Rough figures, taken from calculations and perturbed at random

Compound & Space group & System & Method & Remark & Result \\
\hline
α-Al2O3 & R-3c & C_O-Y_Al pair & approximate HSE06 & C_O–Y_Al(-2) has rearranged away from the named sites & transition level for -1/-2 relative to the VBM 4.86 eV \\
polar orthorhombic HfO2 & - & Al on Hf's site next to Sr on Hf's site & approximate HSE06 & the host may rearrange around Al_Hf–Sr_Hf(+3); the host may rearrange around Al_Hf–Sr_Hf(0) & +3/0 thermodynamic level (from VBM) 0.6 eV \\